Estimated by a model fitted to DFT

- P63/m Nb3S4(10-10) on I4/mmm HfH2(112): estimated r²SCAN+rVV10 ideal work of separation (W_sep) 2.54 J/m^2
- tetragonal NbIr (100)/tetragonal BaTe2 (101) junction: estimated r²SCAN+rVV10 (remark: this method failed a lab check: work of separation) ideal work of separation (W_sep) 2.42 J/m^2
- P6/mmm BaAg5(10-10) on P6/mmm TaB2(10-11): estimated r²SCAN+rVV10 ideal work of separation (W_sep) 1.62 J/m^2
- Fm-3m LaSe(100) on Pa-3 PdSb2(100): estimated r²SCAN+rVV10 ideal work of separation (W_sep) 1.55 J/m^2
- cubic SrMg (100)/hexagonal InN (11-20) junction: estimated r²SCAN+rVV10 (remark: this method failed a lab check: work of separation) ideal work of separation (W_sep) 2.45 J/m^2
- Ir(111) on Sn-ended Ti2SnC(0001) (211 MAX structure): estimated r²SCAN+rVV10 (remark: this method has passed no lab check, and failed one on pairs that react) separation work 3.68 J/m^2
- tetragonal ZrO2 (001)/tetragonal BaMoO4 (001) junction: estimated r²SCAN+rVV10 ideal work of separation (W_sep) 1.04 J/m^2
- Cmcm LaRh(010) on I4/mcm Hf2Ge(211): estimated r²SCAN+rVV10 ideal work of separation (W_sep) 2.45 J/m^2
- Sb (0001)/Ga-terminated Ti2GaC (0001): estimated r²SCAN+rVV10 (remark: this method has passed no lab check, and failed one on pairs that react) separation work 0.77 J/m^2
- cubic MgTe2 (110)/cubic CaO (100) junction: estimated r²SCAN+rVV10 ideal work of separation (W_sep) 0.42 J/m^2
- Pnma SrZrO3(101) on P-43m Cu3TaSe4(100): estimated r²SCAN+rVV10 ideal work of separation (W_sep) 1.07 J/m^2
- Im-3m W(110) on P6/mmm YCu5(10-10): estimated r²SCAN+rVV10 ideal work of separation (W_sep) 3.48 J/m^2
- Ba(110) on ZrO2-ended BaZrO3(001) (cubic perovskite structure): estimated r²SCAN+rVV10 (remark: this method failed a lab check: a work of adhesion's change between two substrates) separation work 1.25 J/m^2
- cubic YH2 (111)/hexagonal Co (0001) junction: estimated r²SCAN+rVV10 ideal work of separation (W_sep) 2.36 J/m^2
- tetragonal Cu2HgSiTe4 (001)/orthorhombic MoO3 (100) junction: estimated r²SCAN+rVV10 ideal work of separation (W_sep) 0.37 J/m^2
- P4/mmm K2PtCl4(001) on Fm-3m Cs2PtCl6(100): estimated r²SCAN+rVV10 ideal work of separation (W_sep) 0.53 J/m^2
- Cmcm TiSi2(010) on Pm-3m YPt3(100): estimated r²SCAN+rVV10 ideal work of separation (W_sep) 4.69 J/m^2
- monoclinic Li3TaO4 (001)/tetragonal ZnAl2Te4 (100) junction: estimated r²SCAN+rVV10 ideal work of separation (W_sep) 0.25 J/m^2
- hexagonal GaN (11-20)/trigonal CaSb2O6 (10-12) junction: estimated r²SCAN+rVV10 ideal work of separation (W_sep) 1.82 J/m^2
- Fm-3m NaF(100) on P21/c Ba3P14(010): estimated r²SCAN+rVV10 ideal work of separation (W_sep) 0.2 J/m^2
- tetragonal Pt2Si (101)/orthorhombic Y4C5 (100) junction: estimated r²SCAN+rVV10 ideal work of separation (W_sep) 2.06 J/m^2
- tetragonal Zr5Te4 (100)/tetragonal ZnGeAs2 (110) junction: estimated r²SCAN+rVV10 (remark: this method failed a lab check: work of separation) ideal work of separation (W_sep) 1.01 J/m^2
- cubic HoMg (100)/orthorhombic BaZnF4 (110) junction: estimated r²SCAN+rVV10 (remark: this method failed a lab check: work of separation) ideal work of separation (W_sep) 2.78 J/m^2
- P63/mmc Pt2Si3(0001) on Pm-3m MgAu(111): estimated r²SCAN+rVV10 ideal work of separation (W_sep) 2.06 J/m^2